At the ML-r2SCAN level, Zn5ScBa4 (space group P4/mmm, tetragonal) shows an absorption cross section per unit volume of a small sphere in water from 400 to 700 nm of 30.1 μm²/μm³.
According to ML-r2SCAN, AgIn4Zn3Al4 (space group I4mm, tetragonal) has an absorption cross section per unit volume of a small sphere in water from 400 to 700 nm of 4.57 μm²/μm³.
According to ML-r2SCAN, Al3EuYb8GeS2 (space group P4/nmm, tetragonal) has an absorption cross section per unit volume of a small sphere in water from 400 to 700 nm of 20.3 μm²/μm³.
According to ML-r2SCAN, RhYAs (space group P4_2/mmc, tetragonal) has an absorption cross section per unit volume of a small sphere in water from 400 to 700 nm of 16.2 μm²/μm³.